Properties predicted by machine learning (not calculations):

Q: What does ML-r2SCAN give for BaGeF6 in Fm-3m?
A: The V/N is 20.3 A^3/atom.

Task: estimate the ML-r2SCAN result for Tl2NiPd3Se6 in Ima2.
Answer: V/N 23.4 A^3/atom

Task: estimate the ML-PBEsol result for rhombohedral NiSiN$_2$ in R$\bar{3}$m.
Answer: V/N 8.03 A^3/atom

Task: estimate the ML-r2SCAN+rVV10 result for monoclinic CdTcO$_4$Br in C2/m.
Answer: V/N 20.2 A^3/atom